{"formula": "AuTa4N2S", "sg": "P-6m2", "xc": "ML-r2SCAN", "absorptive part ε2 of the interband dielectric function averaged from 800 to 2500 nm": 43.4}
{"formula": "BaMgAl2", "sg": "I4/mmm, tetragonal", "xc": "ML-r2SCAN", "absorptive part ε2 of the interband dielectric function averaged from 800 to 2500 nm": 28.0}
{"formula": "Be2Ni2Ag2RuRh", "sg": "Pmmm, orthorhombic", "xc": "ML-r2SCAN", "absorptive part ε2 of the interband dielectric function averaged from 800 to 2500 nm": 49.2}
{"formula": "Sc2Cu2Bi3As3", "sg": "Cmme, orthorhombic", "xc": "ML-r2SCAN", "absorptive part ε2 of the interband dielectric function averaged from 800 to 2500 nm": 33.5}
{"formula": "La2Y2Mo2C", "sg": "C2/m, monoclinic", "xc": "ML-r2SCAN", "absorptive part ε2 of the interband dielectric function averaged from 800 to 2500 nm": 36.0}
{"formula": "Sr12Si5C15", "sg": "P-62m", "xc": "ML-r2SCAN", "absorptive part ε2 of the interband dielectric function averaged from 800 to 2500 nm": 6.3}
{"formula": "V3SeS4", "sg": "I-42m, tetragonal", "xc": "ML-r²SCAN+rVV10", "absorptive part ε2 of the interband dielectric function averaged from 800 to 2500 nm": 12.9}
{"formula": "MgPbBr5", "sg": "C2/c", "xc": "ML-r²SCAN+rVV10", "absorptive part ε2 of the interband dielectric function averaged from 800 to 2500 nm": 0.8}
{"formula": "Ba2SrIn3Si6Pd2", "sg": "I-43m", "xc": "ML-r2SCAN", "absorptive part ε2 of the interband dielectric function averaged from 800 to 2500 nm": 22.8}
{"formula": "Ag2Au5Zn5", "sg": "C2/m, monoclinic", "xc": "ML-r2SCAN", "absorptive part ε2 of the interband dielectric function averaged from 800 to 2500 nm": 38.2}
{"formula": "HfZr2Mn2In3", "sg": "Amm2, orthorhombic", "xc": "ML-r2SCAN", "absorptive part ε2 of the interband dielectric function averaged from 800 to 2500 nm": 36.2}
{"formula": "Ta2ScTiC", "sg": "P4/mmm, tetragonal", "xc": "ML-r2SCAN", "absorptive part ε2 of the interband dielectric function averaged from 800 to 2500 nm": 30.0}
{"formula": "Hf2InAl", "sg": "P4/mmm, tetragonal", "xc": "ML-r2SCAN", "absorptive part ε2 of the interband dielectric function averaged from 800 to 2500 nm": 24.3}
{"formula": "Mg2ZrIr3", "sg": "Cmmm, orthorhombic", "xc": "ML-r2SCAN", "absorptive part ε2 of the interband dielectric function averaged from 800 to 2500 nm": 21.9}
{"formula": "Li4Ta3Ti8AgSe8", "sg": "R3, rhombohedral", "xc": "ML-r2SCAN", "absorptive part ε2 of the interband dielectric function averaged from 800 to 2500 nm": 28.9}
{"formula": "Sc2CoLa9", "sg": "P4/mmm, tetragonal", "xc": "ML-r2SCAN", "absorptive part ε2 of the interband dielectric function averaged from 800 to 2500 nm": 56.4}